Within ML-r2SCAN+rVV10, Cu(001) on AlF3(10−10) (rhombohedral trifluoride structure) (remark: this method failed a lab check) is found to have a work of separation W_sep of 0.26 J/m².

La2SnAs (#63) was studied in ML-DFT-r2SCAN, where its K_0 equals 61 GPa.

CsY10Os4Br18 (#2) was studied in ML-r2SCAN+rVV10, where its E_form equals -1.64 eV atom⁻¹.

Within ML-DFT-r2SCAN, Nb2WGa2 (#155) is found to have a bare plasma frequency ω_pl of 2.46 eV.

Within ML-r2SCAN with HSE06's shift, amorphous Ba27La9Ge41Se23 (at.%) (remark: a learned potential made the glass; this method failed a lab check) is found to have an estimated Tauc optical gap of 1.64 eV.

amorphous Si55Sc33Mg12 oxide was studied in ML-DFT-r2SCAN (remark: a learned potential made the glass), where its estimated electronic gap counting tail states equals 4.31 eV.

Within ML-r2SCAN+rVV10, Fddd BaAu2P4(001)/Fddd Sc2S3(001) (remark: this method failed a lab check) is found to have a work of separation W_sep of 0.76 J/m².

Within ML-r2SCAN+rVV10, amorphous TeO2–MgO (90 mol% TeO2, 10 mol% MgO) (remark: a learned potential made the glass) is found to have a Young's modulus E of 46.3 GPa.